ML-r²SCAN+rVV10 shifted to the HSE06 gap predicts that Sb4Se9Sr3 [R-3m] has an α at 589 nm (direct transitions only) of 18.2 per μm.